Neural-network predictions for possibly hypothetical materials:

| formula | space group | functional | E_coh (SOC) [eV per atom] |
|---|---|---|---|
| Sr9Bi3AsRh4 | Imm2 | ML-r2SCAN+rVV10 | 3.55 |